About these data: all values are estimated by a machine-learned model of the named method and are neither calculated nor measured. Some random noise has been added.

Next is an interface between Mo₃Ge and Si(100) containing substitutional tin (remark: an idealized interface), where estimated DFT (r2SCAN) puts the segregation energy per atom (most stable interface position minus a position inside the semiconductor) at -0.5 eV.
The estimated DFT (r2SCAN) result for the interfacial dopant segregation energy of the Nb₂O₅/Si(100) heterointerface hosting interstitial manganese (remark: an idealized interface; a learned potential made the glass) is -0.5 eV.
Property: interstitial binding energy (relative to the existing neutral cluster and a distant neutral interstitial, positive if bound); system: a cluster of four Se substituted next to a vacancy in diamond cubic Si (Fd-3m) with an extra silver atom between lattice sites attached; estimated hybrid DFT (HSE06) value: about 1.58 eV.
Method: estimated hybrid DFT (HSE06); property: pair binding energy for neutral pair from neutral constituents (positive if bound); structure: interstitial W adjacent to interstitial F in Ge (germanium); value: 1.0 eV.
What does estimated DFT (r2SCAN) give for the relaxed interfacial work of separation of a film of Ni(111) on fluorite-type BaF₂(111) with boron at a coverage of 1/2 ML at the interface (remark: not checked against measurements)? 0.29 J m-2.
Estimated DFT (r2SCAN) separation energy per unit area (after relaxation, impurity kept on the side that minimizes the energy) for TiAl(101) on fluorite-type CaF₂(111) with a sheet density of 4.9e14 titanium atoms per cm² between them (remark: not checked against measurements): 0.8 J m-2.
